Surrogate-model predictions

Task: estimate the estimated r2SCAN+rVV10 result for Ho<sub>2</sub>O<sub>2</sub>Se(01-11) on top of KAuO<sub>2</sub>(011).
Answer: W<sub>sep</sub> 0.72 J/m2

Task: estimate the estimated r2SCAN+rVV10 result for LuMg(100) on top of Mo<sub>2</sub>N(101).
Answer: W<sub>sep</sub> 4.07 J/m2

Q: What does estimated r2SCAN+rVV10 give for hexagonal Co(10-10) on top of NbAs(001)?
A: The W<sub>sep</sub> is 4.3 J/m2.

Task: estimate the estimated r2SCAN+rVV10 result for TiAl(110) on top of CuAl(001).
Answer: W<sub>sep</sub> 3.51 J/m2